According to ML-DFT-r2SCAN, LiNdSe$_{2}$ in R$\bar{3}$m, rhombohedral has a high-frequency dielectric constant ε$_{∞}$ (r2SCAN) of 6.32. At the ML-r²SCAN+rVV10 level, amorphous 68.4GeO$_{2}$-21.7Ga$_{2}$O$_{3}$-9.9P$_{2}$O$_{5}$ (mol%) (remark: a learned potential made the glass) shows an E of 57 GPa. According to ML-r²SCAN+U, Li$_{2}$FeGeO$_{4}$ in P3m1, trigonal has a static dielectric constant ε$_{0}$ of 7.9. At the ML-r²SCAN+rVV10 level, Rh(111)/Mo-terminated MoC(0001) (remark: this method failed a lab check) shows a work of separation (WoS) of 5.68 J/m^2.